# Predictions of a model fitted to DFT for known or invented materials (not calculations)

When TaTiFeReSi (space group P63mc) is calculated with ML-DFT-r2SCAN (remark: without LO-TO splitting), the highest zone-center phonon is 405 cm-1. We ran ML-DFT-r2SCAN on Al6 Er1 F15 O3 (space group P4̄m2, No. 115) (remark: without LO-TO splitting) and found that its highest zone-center phonon is 825 cm-1. We ran ML-DFT-HSE06 on Li2B2SO3 (space group P21) (remark: without LO-TO splitting) and found that its highest zone-center phonon is 1282 cm-1. When Ba1 O5 Si1 Ti1 (space group C2/c, No. 15) is calculated with ML-DFT-r2SCAN (remark: without LO-TO splitting), the highest zone-center phonon is 968 cm-1. We ran ML-r2SCAN+rVV10 on RbGeAsS (space group P3m1) (remark: without LO-TO splitting) and found that its highest zone-center phonon is 389 cm-1. We ran ML-DFT-r2SCAN on B1 Ba2 Bi1 F10 (space group P1̄, No. 2) (remark: without LO-TO splitting) and found that its highest zone-center phonon is 974 cm-1. When KCuVOF5 (space group Cc) is calculated with ML-r2SCAN+U (remark: without LO-TO splitting), the highest zone-center phonon is 959 cm-1. We ran ML-DFT-r2SCAN on Ag6 Al1 Cu1 Mo3 (space group Aea2, No. 41) (remark: without LO-TO splitting) and found that its highest zone-center phonon is 305 cm-1.